ML estimates for materials that may not exist (not simulated directly)

We ran ML-r2SCAN+rVV10 on C18H4CuF10N2O4 (P-1, triclinic) and found that its predicted energy gap is 1.69 eV. We ran ML-DFT-LDA on Zr3Mn6Cd2Ag (P3m1) and found that its predicted energy gap is 0.00 eV.